ML-HSE06 + spin-orbit coupling gives an In0.0625Al0.625Ga0.3125N/AlxGa1−xN (x = 0.125) heterostructure, pseudomorphic on GaN(10−10) (remark: this method failed a lab check) an electron barrier from the first layer into the second of -0.32 eV.
ML-HSE06 + spin-orbit coupling gives an InxGa1−xAs (x = 0.75)/InxAl1−xAs (x = 0.8125) heterostructure, pseudomorphic on InAs0.625P0.375(001) (remark: this method failed a lab check) an electron barrier from the first layer into the second of 0.23 eV.
ML-HSE06 + spin-orbit coupling predicts that an aluminum phosphide/AlAs1−xPx (x = 0.75) heterostructure, pseudomorphic on GaP(001) (remark: this method failed a lab check) has an electron barrier from the first layer into the second of 0.01 eV.
ML-HSE06 + spin-orbit coupling predicts that In0.5Ga0.5Sb/InAs on AlP0.125Sb0.875(001) (remark: this method failed a lab check) has an electron barrier from the first layer into the second of -0.81 eV.
ML-HSE06 + spin-orbit coupling predicts that a zinc selenide/ZnxCd1−xSe (x = 0.875) heterostructure, pseudomorphic on GaAs(001) (remark: this method failed a lab check) has an electron barrier from the first layer into the second of -0.14 eV.
ML-HSE06 + spin-orbit coupling predicts that an InxGa1−xAs (x = 0.5625)/InxGa1−xAs (x = 0.1875) heterostructure, pseudomorphic on Al0.8125Ga0.1875As(001) (remark: this method failed a lab check) has an electron barrier from the first layer into the second of 0.21 eV.
ML-HSE06 + spin-orbit coupling predicts that an AlxGa1−xSb (x = 0.125)/InxGa1−xSb (x = 0.0625) heterostructure, pseudomorphic on GaSb(110) (remark: this method failed a lab check) has an electron barrier from the first layer into the second of -0.13 eV.
ML-HSE06 + spin-orbit coupling gives an aluminum phosphide/In0.125Al0.875As0.75P0.25 heterostructure, pseudomorphic on InAs0.6875P0.3125(110) (remark: this method failed a lab check) an electron barrier from the first layer into the second of 0.33 eV.
ML-HSE06 + spin-orbit coupling gives an Al0.25Ga0.75As0.8125P0.1875/germanium heterostructure, pseudomorphic on GaAs(001) (remark: this method failed a lab check) an electron barrier from the first layer into the second of -0.23 eV.
ML-HSE06 + spin-orbit coupling gives an aluminum antimonide/InxGa1−xAs (x = 0.875) heterostructure, pseudomorphic on InAs0.9375Sb0.0625(110) (remark: this method failed a lab check) an electron barrier from the first layer into the second of -1.45 eV.
ML-HSE06 + spin-orbit coupling gives an InxGa1−xAs (x = 0.5)/ZnS1−xTex (x = 0.375) heterostructure, pseudomorphic on InP(001) (remark: this method failed a lab check) an electron barrier from the first layer into the second of 0.73 eV.
ML-HSE06 + spin-orbit coupling predicts that a ZnxCd1−xSe (x = 0.5625)/indium phosphide heterostructure, pseudomorphic on InP(001) (remark: this method failed a lab check) has an electron barrier from the first layer into the second of -0.01 eV.